Estimates for ideal, clean interfaces

Pm-3n V3Si(100) on Fm-3m Pt(111) / surrogate r2SCAN+rVV10 / separation work: 5.38 J m⁻²
bcc W (111) with a Hf$_5$Al$_3$N (0001) overlayer / surrogate r2SCAN+rVV10 / separation work: 5.39 J m⁻²
ZrB$_{12}$ (110) with a Mo$_2$GaC (0001) overlayer / surrogate r2SCAN+rVV10 / separation work: 4.89 J m⁻²
Pm-3m ZrRu(100) on Pn-3m SiC2N4(100) / surrogate r2SCAN+rVV10 (remark: this method failed a lab check: work of separation) / separation work: 2.52 J m⁻²
Y$_2$Si$_2$O$_7$ (110) with a Ta (110) overlayer / surrogate r2SCAN+rVV10 (remark: this method failed a lab check: work of separation) / separation work: 1.58 J m⁻²
SrSnO$_3$ (010) with a Ba$_2$NF (10-14) overlayer / surrogate r2SCAN+rVV10 / separation work: 2.83 J m⁻²
Fm-3m LaSe(100) on P-4m2 InGaAs2(100) [zincblende (110)] / surrogate r2SCAN+rVV10 (remark: this method failed a lab check: work of separation) / separation work: 1.14 J m⁻²
hexagonal MoS$_2$ (0001) with a ScPtSb (100) overlayer / surrogate r2SCAN+rVV10 / separation work: 0.58 J m⁻²
P63/mmc Ru(0001) on P-62m Pd2Ge(10-10) / surrogate r2SCAN+rVV10 / separation work: 3.62 J m⁻²
Fm-3m Ir(111) on Fm-3m YB12(111) / surrogate r2SCAN+rVV10 / separation work: 5.79 J m⁻²
Ta$_2$C (01-11) with a SrNbO$_3$ (010) overlayer / surrogate r2SCAN+rVV10 / separation work: 3.03 J m⁻²
K(110) on NbN(001) (rock salt structure) / surrogate r2SCAN+rVV10 (remark: this method has passed no lab check, and failed one on pairs that react) / ideal work of separation (W$_{sep}$): 0.65 J m⁻²
Pd(001) on Pd2Si(11−21) (Fe2P structure) / surrogate r2SCAN+rVV10 (remark: this method has passed no lab check, and failed one on pairs that react) / ideal work of separation (W$_{sep}$): 3.64 J m⁻²
Zr$_2$InN (0001) with a Ti$_2$N (111) overlayer / surrogate r2SCAN+rVV10 / separation work: 3.83 J m⁻²
P6/mmm VB2(10-12) on Cmce Ga(111) / surrogate r2SCAN+rVV10 / separation work: 2.97 J m⁻²
WC (10-10) with a WN (0001) overlayer / surrogate r2SCAN+rVV10 / separation work: 6.28 J m⁻²
TbZn (100) with a Nb$_3$Si (100) overlayer / surrogate r2SCAN+rVV10 / separation work: 3.47 J m⁻²
Pm-3m ScPt3(111) on R-3c TeO3(0001) / surrogate r2SCAN+rVV10 (remark: this method failed a lab check: work of separation) / separation work: 3.54 J m⁻²
C2/m TaSb2(001) on Pm-3m TiTc(110) / surrogate r2SCAN+rVV10 / separation work: 4.13 J m⁻²
Ti(0001) on Ta2Si(112) (CuAl2 structure) / surrogate r2SCAN+rVV10 (remark: this method has passed no lab check, and failed one on pairs that react) / ideal work of separation (W$_{sep}$): 4.65 J m⁻²
PdHg (110) with a cubic La (100) overlayer / surrogate r2SCAN+rVV10 / separation work: 2.41 J m⁻²
V-terminated A15-type V$_3$Si (111)/Al (111) interface / surrogate r2SCAN+rVV10 (remark: this method has passed no lab check, and failed one on pairs that react) / ideal work of separation (W$_{sep}$): 3.42 J m⁻²
InGaAs$_2$ (112) [zincblende (110)] with a PdCoO$_2$ (01-12) overlayer / surrogate r2SCAN+rVV10 (remark: this method failed a lab check: work of separation) / separation work: 1.42 J m⁻²
Fm-3m PbSe(110) on P42/mnm TiO2(110) / surrogate r2SCAN+rVV10 / separation work: 0.45 J m⁻²